ML-r2SCAN+rVV10 with HSE06 band edges predicts that the Ru(10-11)–1L WSSe (S side down) interface (remark: this method failed a lab check) has an n-type Schottky barrier height of 0.74 eV.

ML-r2SCAN predicts that InSrBa2 in No. 99 has an incompressibility of 14.3 GPa.

ML-r2SCAN+rVV10 predicts that melt-quenched amorphous P10Te26Se64 (at.%) (remark: a learned potential made the glass) has an energy of formation from the elements of 0.08 eV atom⁻¹.

ML-r2SCAN+rVV10 predicts that melt-quenched amorphous (ZnO)0.42(ZrO2)0.33(B2O3)0.136(SiO2)0.114 (remark: a learned potential made the glass) has an energy of formation from the elements of -2.68 eV atom⁻¹.

ML-r2SCAN predicts that the Ni(Sr) alloy at 500 K has a GB segregation free energy of -2.21 eV.

ML-r2SCAN gives VMnLiF7 in No. 9 (remark: without LO-TO splitting) an ω_max(Γ) of 661 cm⁻¹.

ML-HSE06 with spin–orbit coupling predicts that the interface of Cd0.875Mg0.125Se0.25Te0.75 with InSb on InSb(001) (remark: this method failed a lab check) has a band offset CBM(second layer) − CBM(first layer) of -0.35 eV.

ML-r2SCAN predicts that the Pt(La) alloy at 500 K has a GB segregation free energy of -1.42 eV.